These calculated values have been blurred a little, so none is exact.

For the V_{O}-Hᵢ complex in cubic yttrium oxide, the approximate r2SCAN binding energy (positive if they attract) (v_O(-1) + H_i(-1) → v_O–H_i(-2)) is about -0.4 eV.
Q: What is the approximate r2SCAN binding energy (positive if they attract) (Sc_Hf(-1) + H_i(-1) → Sc_Hf–H_i(-2)) for the Sc_{Hf}-Hᵢ complex in monoclinic hafnium oxide (P2₁/c)? A: about 0.07 eV.
For the binding energy (positive if they attract) (Na_Mg(-1) + v_Mg(+1) → Na_Mg–v_Mg(0)) for the Na_{Mg}-V_{Mg} complex in MgO (magnesium oxide), the approximate r2SCAN value is 0.26 eV.
For the Ca_{Al}-Li_{Al} complex in AlN (aluminum nitride) (remark: the host may rearrange around Ca_Al–Li_Al(+2)), the binding energy (positive if they attract) (Ca_Al(+1) + Li_Al(+1) → Ca_Al–Li_Al(+2)) at the approximate r2SCAN level of theory is 0.2 eV.
The binding energy (positive if they attract) (Ca_Y(-1) + Zr_Y(0) → Ca_Y–Zr_Y(-1)) that approximate PBE0 assigns to the Ca_{Y}-Zr_{Y} complex in cubic yttrium oxide is about -0.3 eV.
With exchange and correlation described by approximate PBE0, the binding energy (positive if they attract) (Mg_Al(-1) + v_Al(+1) → Mg_Al–v_Al(0)) for the Mg_{Al}-V_{Al} complex in rhombohedral lanthanum aluminate (R3̄c) (remark: the host may rearrange around Mg_Al–v_Al(0); the host may rearrange around v_Al(+1)) is about 1.40 eV.
The binding energy (positive if they attract) (Fermi level at mid-gap) obtained with approximate HSE06 for Y on Al's site next to interstitial H in wurtzite AlN (P63mc) is about 0.05 eV.
Note that the approximate HSE06 binding energy (positive if they attract) (Al_Sn(-1) + N_O(+4) → Al_Sn–N_O(+3)) for the Al_{Sn}-N_{O} complex in rutile tin dioxide (remark: Al_Sn–N_O(+3) has rearranged away from the named sites; N_O(+4) may not be converged; the host may rearrange around N_O(+4)) is about 4.77 eV.
Approximate PBE0 predicts the binding energy (positive if they attract) (Be_Ga(+1) + Mg_Ga(0) → Be_Ga–Mg_Ga(+1)) for Be on Ga's site next to Mg on Ga's site in beta-Ga2O3 (C2/m) (remark: the host may rearrange around Be_Ga–Mg_Ga(+1)) to be about 0.67 eV.
Modelling the O_{N}-Ti_{Al} complex in AlN (aluminum nitride) with approximate PBE0, one finds that the binding energy (positive if they attract) (O_N(0) + Ti_Al(-1) → O_N–Ti_Al(-1)) is 1.97 eV.
The binding energy (positive if they attract) (Li_Zn(-1) + H_i(+1) → Li_Zn–H_i(0)) obtained with approximate r2SCAN for the Li_{Zn}-Hᵢ complex in ZnSe (zinc selenide) is 1.24 eV.
In approximate r2SCAN, the binding energy (positive if they attract) (C_O(+3) + La_Hf(-1) → C_O–La_Hf(+2)) associated with the C_{O}-La_{Hf} complex in monoclinic hafnium oxide (P2₁/c) is 1.40 eV.
Our approximate HSE06 estimate of the binding energy (positive if they attract) (Fermi level at the valence band's top) for the In_{Ga}-Mn_{Ga} complex in GaN (gallium nitride) is 0.20 eV.
